Neural-network predictions for materials that may not exist.

* alumina–Zr3Mn interface: ML-r2SCAN meta-GGA (remark: a learned potential made the glass; this method failed a lab check) effective work function 3.65 eV
* amorphous Bi–As–S (29 at.% Bi, 43 at.% As and 28 at.% S): ML-r2SCAN+rVV10 (remark: a learned potential made the glass) mass density (ρ) 5.41 g/cm^3
* CaLuCdTaO6 (No. 7): ML-r2SCAN meta-GGA (remark: without LO-TO splitting) top zone-centre optical mode 789 1/cm
* ScPd/aluminum arsenide (110) Schottky junction: ML-r2SCAN with HSE06 band edges (remark: this method failed a lab check) Schottky barrier to the conduction band 0.66 eV
* CuPd(110) in contact with corundum-type alumina(11−20): ML-r2SCAN+rVV10 (remark: this method failed a lab check) work of separation W_sep 1.31 J/m²
* monolayer GaTe on ZrC(100): ML-r2SCAN+rVV10 with HSE06 band edges (remark: this method failed a lab check) Schottky barrier to the conduction band 0.49 eV
* orthorhombic InSbS3(001)/tetragonal copper zinc germanium sulfide (110): ML-r2SCAN+rVV10 with HSE06 band edges band offset VBM(InSbS3) − VBM(Cu2ZnGeS4) -0.88 eV
* CoSiTe4 (No. 12): ML-r2SCAN+rVV10 (remark: without LO-TO splitting) top zone-centre optical mode 322 1/cm
* NiTe2O5 (No. 156), (0001) facet, from the bulk band edges: ML-HSE06 hybrid DFT ionisation energy 5.83 eV
* amorphous BiSiHfOx (Bi:Si:Hf = 50:30:20): ML-r2SCAN+rVV10 (remark: a learned potential made the glass) mass density (ρ) 7.13 g/cm^3
* CsGaTe2 (No. 61), Ga_Te: ML-HSE06 hybrid DFT (remark: further charges may be stable) transition level ε(1+/0) measured from the VBM 0.93 eV
* SrZr2OTi2 (No. 164), (01-12) facet: ML-r2SCAN meta-GGA vacuum work function 3.08 eV